| Crystal | Symmetry | System | Functional | Remark | Result |
|---|---|---|---|---|---|
| lutetium diboride contact on InAlP2(001) | - | - | ML-DFT (r2SCAN) | - | interfacial energy 0.53 J/m^2 |
| Mn5Rh | Cm | - | ML-DFT (r2SCAN) | - | estimated VBM–CBM gap 0.00 eV |
| Ti2N on AlGaN2(000-1) | - | - | ML-r2SCAN with HSE06 band edges | this method failed a lab check | n-type Schottky barrier height 1.65 eV |
| BaLaZrTaO4N2 | Pc | - | ML-hybrid DFT (HSE06) | without LO-TO splitting | top zone-centre optical mode 908 cm^-1 |
| TaO(AsO4) | P41212 | neutral O vacancy, O-rich | ML-DFT (r2SCAN) | - | defect formation energy 2.36 eV |
| Mg2NiO4 | I41/amd | - | ML-r2SCAN+U | - | bulk modulus K 148 GPa |
| MoWSe2S2 | P21 | hydrogen interstitial defect (H_i) | ML-hybrid DFT (HSE06) | further charges may be stable | trap level Et − Ev (0/+1) 1.13 eV |
| Mg2Y contact on SiGe(001) | - | - | ML-DFT (r2SCAN) | - | interfacial energy -0.64 J/m^2 |
| (0001) Nb9Ga3Co6Rh14 surface | R-3m | - | ML-r2SCAN+rVV10 | - | surface energy per unit area 2.42 J/m^2 |
| FrKLiAlF6 | Fm-3m | - | ML-DFT (r2SCAN) | - | hole effective mass mp* 7.3 m₀ |
| (100) Ba4Bi2Se surface | I-42d | - | ML-DFT (r2SCAN) | - | surface energy per unit area 0.48 J/m^2 |
| Mg5Ag4Al | P4/mmm | - | ML-DFT (r2SCAN) | - | bulk modulus K 66 GPa |
| non-crystalline 52ZnO·48WO3 | - | - | ML-DFT (r2SCAN) | a learned potential made the glass | ε(0) 11.3 |
| yttrium disilicate (111) (thortveitite type) covered by CuAu(101) | - | - | ML-r2SCAN+rVV10 with HSE06 band edges | - | n-type Schottky barrier height 2.89 eV |
| CaIrSn4 | Pmma | (100) surface | ML-DFT (r2SCAN) | - | surface energy per unit area 0.68 J/m^2 |
| Si3GeS4O16 | P-4m2 | - | ML-DFT (r2SCAN) | - | electronic part of the relative permittivity at the r²SCAN level 2.74 |